According to an ML model of a dielectric-dependent hybrid + spin-orbit coupling, the Bi0.5La0.5InO3/CaSnO3 heterojunction, coherently strained to (001)-oriented SrTiO3 (remark: this method failed a lab check) has a barrier height for holes going from La0.5Bi0.5InO3 to CaSnO3 of 1.65 eV.
According to an ML model of a dielectric-dependent hybrid + spin-orbit coupling, the β-AlGa0.75In0.25O3/β-AlGaO3 heterojunction, coherently strained to (−201)-oriented β-Al0.75Ga1.25O3 (remark: this method failed a lab check) has a barrier height for holes going from β-AlIn0.25Ga0.75O3 to β-AlGaO3 of 0.22 eV.